Estimated by a model fitted to DFT

At the ML-predicted r2SCAN+rVV10 level, cubic Au(110)/monoclinic NdSe$_2$(100) (remark: this method failed a lab check: work of separation) shows an interfacial work of separation of 1.09 J/m2. According to ML-predicted r2SCAN+rVV10, Fd-3m LaRu2(110) on R-3m Bi(01-12) has an interfacial work of separation of 2.25 J/m2.